Formula; Theory; Remark; Electron barrier height [eV]
fcc Cu (100) contact to orthorhombic ScAlN₂ (110) [wurtzite (10-10)], coincidence cell 2; ML-r2SCAN+rVV10 with HSE06 band edges; this method failed a lab check; 2.09
body-centered cubic Mo (110) contact to monoclinic SrBiO₃ (101̄); ML-r2SCAN+rVV10 with HSE06 band edges; this method failed a lab check; -0.14